ML-r2SCAN meta-GGA predicts that Fe2Cu2Si [Cmcm] has a bare plasma frequency ω_pl of 5.00 eV. ML-r2SCAN meta-GGA predicts that Co4AlGe3 [Cm] has a bare plasma frequency ω_pl of 3.33 eV. ML-r2SCAN, from the Fermi surface gives Fe3Ir7Rh14 [P-1] an average plasma frequency ω_p of 3.15 eV. ML-r2SCAN meta-GGA gives GdMg2Ge2 [I4/mmm] a bare plasma frequency ω_pl of 4.00 eV. ML-r2SCAN meta-GGA predicts that Sr10La6Er6MgTi [Immm] has a bare plasma frequency ω_pl of 1.42 eV. ML-r2SCAN meta-GGA predicts that ScTiVPdW4 [P21/c] has a bare plasma frequency ω_pl of 3.40 eV. ML-r2SCAN meta-GGA gives ScCo2Sn [Pmn21] a bare plasma frequency ω_pl of 2.21 eV. ML-r2SCAN+rVV10 predicts that Rb3La2ThNb5S8 [C2/m] has a bare plasma frequency ω_pl of 2.17 eV. ML-r2SCAN meta-GGA gives Mn3Pd2Pt3 [Cmmm] a bare plasma frequency ω_pl of 3.85 eV. ML-r2SCAN+rVV10 gives MnGeTe3 [P21/m] a bare plasma frequency ω_pl of 2.47 eV. ML-r2SCAN meta-GGA predicts that W3MnNi12 [P4/mmm] has a bare plasma frequency ω_pl of 2.67 eV. ML-r2SCAN meta-GGA gives YHf3Zn3CuSn4Pd4 [P4/mmm] a bare plasma frequency ω_pl of 3.27 eV. ML-r2SCAN meta-GGA gives HfPd2Pt6 [P63/mcm] a bare plasma frequency ω_pl of 4.14 eV. ML-r2SCAN meta-GGA predicts that Sc3TaRu4 [R-3m] has a bare plasma frequency ω_pl of 5.62 eV. ML-r2SCAN meta-GGA gives Zr4IrCu3 [R-3m] a bare plasma frequency ω_pl of 3.28 eV. ML-r2SCAN meta-GGA gives Sc4Mo5Ge9 [P-6m2] a ħω_p (r²SCAN) of 1.78 eV. ML-r2SCAN, from the Fermi surface gives ScZrSn [I4/mmm] an average plasma frequency ω_p of 2.91 eV. ML-r2SCAN+rVV10 gives CaLa2Te3 [P-3m1] a bare plasma frequency ω_pl of 2.82 eV. ML-r2SCAN meta-GGA predicts that Dy12Cr3B4C6N4 [Im-3m] has a ħω_p (r²SCAN) of 1.65 eV. ML-r2SCAN meta-GGA predicts that MnRu5Al4 [P4/mmm] has a bare plasma frequency ω_pl of 4.94 eV. ML-r2SCAN meta-GGA gives TaVSiHgPt19 [P4/mmm] a bare plasma frequency ω_pl of 3.71 eV. ML-r2SCAN meta-GGA predicts that Sc3Be3Sb4OsPd [P42/nnm] has a bare plasma frequency ω_pl of 2.58 eV. ML-r2SCAN meta-GGA predicts that TiV2Pd8 [C2/m] has a bare plasma frequency ω_pl of 2.18 eV. ML-r2SCAN meta-GGA predicts that SrPd4Si2 [P21] has a bare plasma frequency ω_pl of 2.83 eV. ML-r2SCAN meta-GGA gives ScMgAl2 [P4/mmm] a bare plasma frequency ω_pl of 5.09 eV. ML-r2SCAN meta-GGA gives Ba2Sr2In7Ru2Rh2 [P4/mmm] a bare plasma frequency ω_pl of 2.71 eV. ML-r2SCAN meta-GGA predicts that ScPtZn [P-62m] has a bare plasma frequency ω_pl of 3.76 eV. ML-r2SCAN meta-GGA gives CeSc6Ga2Ni3Ge2 [P23] a bare plasma frequency ω_pl of 1.18 eV. ML-r2SCAN meta-GGA gives Ti3AuSb5 [P-421m] a bare plasma frequency ω_pl of 2.96 eV. ML-r2SCAN meta-GGA gives Sc3CaZn2 [P4/mmm] a bare plasma frequency ω_pl of 2.97 eV. ML-r2SCAN meta-GGA predicts that Y6Mn2RhSe9 [P3m1] has a bare plasma frequency ω_pl of 1.15 eV. ML-r2SCAN meta-GGA gives YSc7Se2S6 [P42/mcm] a bare plasma frequency ω_pl of 5.14 eV.